Properties predicted by machine learning for materials that may not exist.

ML-r²SCAN+rVV10 run on Cs2HgS2(0 1 0) (Cmmm, #65), from the bulk band edges finished: valence band maximum below the vacuum level = 3.8 eV
ML-r²SCAN run on melt-quenched amorphous B0.8Bi0.2O1.5 (remark: a learned potential made the glass) finished: zero-frequency dielectric constant = 8
ML-r²SCAN run on Sr19Ge5(11-20) (P-3, #147) finished: surface energy per unit area = 0.4 J/m^2
ML-HSE06 run on melt-quenched amorphous As27Ge18S18Te37 (remark: a learned potential made the glass) finished: estimated band gap excluding tail states = 1.6 eV
ML-r²SCAN+rVV10 run on amorphous Zn82Sn18 oxide (remark: a learned potential made the glass) finished: Young's modulus E = 101 GPa
ML-r²SCAN+rVV10 with HSE06 band edges run on orthorhombic Pd3Te2 (010) on top of tetragonal ZrO2 (100), fit 3 (remark: this method failed a lab check) finished: n-type Schottky barrier = 2.4 eV
ML-r²SCAN+rVV10 with HSE06 band edges run on HfS3 (Cmcm, #63), chlorine incorporated on the sulfur sublattice (remark: further charges may be stable) finished: acceptor ionization energy (0/-) = 1.6 eV
ML-r²SCAN+rVV10 run on K6NaNdMn9Te14 (C2/c) finished: effective mass of a hole (m*_h) = 2.0 m_e
ML-r²SCAN+rVV10 run on SrGa2Te4 (I422) finished: conduction-band effective mass = 0.23 m_e
ML-r²SCAN+rVV10 run on tetragonal Bi2O2Se (103) grown on tetragonal WSi2 (001), fit 2 (remark: this method failed a lab check) finished: work of separation = 1.8 J/m^2
ML-r²SCAN+rVV10 with HSE06 band edges run on P-3m1 Ag2F(01-11) on R-3m Sr2NBr(10-14) (remark: this method failed a lab check) finished: n-type Schottky barrier = 2.0 eV
ML-r²SCAN run on Tl8As2Pb6S4O31 (P-1, #2) finished: estimated energy gap = 3.2 eV
ML-r²SCAN run on NH4CH2NS2 (Cc), (010) surface finished: surface energy per unit area = 0.2 J/m^2
ML-r²SCAN run on Mn (P4132, #213), dilute Mg dopant finished: solution energy E_sol (elemental solute reference) = 0.4 eV
ML-r²SCAN run on Mn4Al3Sb (P4/nmm, #129) finished: estimated energy gap = 0.0 eV
ML-r²SCAN run on Y3AlO6 (P-1, #2), neutral oxygen vacancy, O-rich finished: formation enthalpy = 6.7 eV